Learned estimates of DFT results for known or invented materials (not first-principles results):

Q: What does ML-r²SCAN give for TiNbIn2Sn2Au2 (P-6m2)?
A: The bulk modulus of elasticity is 97 GPa.

Q: What does ML-r²SCAN give for PdAg3Au4 (I4/mmm)?
A: The bulk modulus of elasticity is 137 GPa.

Q: What does ML-r²SCAN give for the Ba-In-Ga-Ag compound Ba3InGaAg (R3, #146)?
A: The bulk modulus of elasticity is 22 GPa.

Q: What does ML-r²SCAN give for KCS (I4/mmm, #139)?
A: The bulk modulus of elasticity is 24 GPa.

Task: estimate the ML-r²SCAN result for the zirconium selenide Zr9Se2 (Pbam, #55).
Answer: bulk modulus of elasticity 102 GPa

Q: What does ML-r²SCAN give for HfCr2B2 (I4/mmm)?
A: The bulk modulus of elasticity is 252 GPa.

Task: estimate the ML-r²SCAN result for Sr7Y8Cu3Ge6Pd14 (Cmm2).
Answer: bulk modulus of elasticity 76 GPa

Q: What does ML-r²SCAN give for MoCrP (Pnma)?
A: The bulk modulus of elasticity is 200 GPa.

Q: What does ML-r²SCAN+rVV10 give for Sc8Si3Te4S (R-3m, #166)?
A: The bulk modulus of elasticity is 76 GPa.

Task: estimate the ML-r²SCAN result for the Ni-Ag-Zn compound Ni3Ag2Zn2 (C2/m, #12).
Answer: bulk modulus of elasticity 141 GPa

Q: What does ML-r²SCAN give for the Sr-Pd-Ni compound Sr4PdNi3 (Pmm2, #25)?
A: The bulk modulus of elasticity is 35 GPa.

Task: estimate the ML-r²SCAN result for the Sr-Ag-In compound Sr3AgIn (Cmcm, #63).
Answer: bulk modulus of elasticity 23 GPa

Q: What does ML-r²SCAN give for Zr3In2Ga3Mo17Se40 (Pna2_1, #33)?
A: The bulk modulus of elasticity is 46 GPa.

Q: What does ML-r²SCAN give for Y2AuIn (Amm2)?
A: The bulk modulus of elasticity is 73 GPa.

Task: estimate the ML-r²SCAN result for the potassium palladium oxide K2PdO3 (Cmc2_1, #36).
Answer: bulk modulus of elasticity 39 GPa

Q: What does ML-r²SCAN give for PaON (Pnma, #62)?
A: The bulk modulus of elasticity is 218 GPa.

Task: estimate the ML-r²SCAN result for the La-Co-Ru-Sc compound La2CoRuSc2 (C222, #21).
Answer: bulk modulus of elasticity 53 GPa

Task: estimate the ML-r²SCAN result for the zirconium iron copper nitride Zr2FeCuN (P4/mmm, #123).
Answer: bulk modulus of elasticity 161 GPa

Task: estimate the ML-r²SCAN result for CaVCoAs2 (I-4m2).
Answer: bulk modulus of elasticity 62 GPa

Task: estimate the ML-r²SCAN result for the zirconium indium antimonide Zr5InSb3 (P6_3/mcm, #193).
Answer: bulk modulus of elasticity 116 GPa

Task: estimate the ML-r²SCAN result for BaCa2MgRh (P4/mmm).
Answer: bulk modulus of elasticity 30 GPa

Task: estimate the ML-r²SCAN result for the scandium tantalum carbide Sc4TaC4 (I4/m, #87).
Answer: bulk modulus of elasticity 150 GPa

Task: estimate the ML-r²SCAN result for the hafnium gold antimonide HfAuSb (I4/mmm, #139).
Answer: bulk modulus of elasticity 118 GPa

Task: estimate the ML-r²SCAN result for the La-Pt-Cu compound LaPtCu (Pmma, #51).
Answer: bulk modulus of elasticity 94 GPa

Task: estimate the ML-r²SCAN+rVV10 result for ZnAl2Se2S2 (P1, #1).
Answer: bulk modulus of elasticity 48 GPa

Task: estimate the ML-r²SCAN result for B2TeO6 (Ibam).
Answer: bulk modulus of elasticity 74 GPa

Task: estimate the ML-r²SCAN result for PoBiO(PO4) (P-1, #2).
Answer: bulk modulus of elasticity 37 GPa

Q: What does ML-r²SCAN give for Sc4Ti4Mo3IrRu4 (Cm, #8)?
A: The bulk modulus of elasticity is 173 GPa.

Q: What does ML-r²SCAN+U give for K3Na9Co2Cl16 (Pmn21)?
A: The bulk modulus of elasticity is 23 GPa.

Q: What does ML-r²SCAN give for the Al-In-Tc-Pd compound Al3InTc3Pd (Amm2, #38)?
A: The bulk modulus of elasticity is 178 GPa.

Task: estimate the ML-r²SCAN result for BaMnNbCu3S6 (P2_1/c, #14).
Answer: bulk modulus of elasticity 47 GPa

Q: What does ML-r²SCAN give for the Sr-Pt-Al-Sn compound SrPtAl2Sn (Imm2, #44)?
A: The bulk modulus of elasticity is 78 GPa.